Surrogate-model predictions

ML-estimated r2SCAN+rVV10 gives Fd-3m LuIr2(100) on Fm-3m KH(110) (remark: this method failed a lab check: work of separation) a work of separation per unit area of 1.69 J/m^2.
ML-estimated r2SCAN+rVV10 gives AlB2-type YbSi2(11-20) deposited on CsCl-type ErMg(100) a work of separation per unit area of 2.45 J/m^2.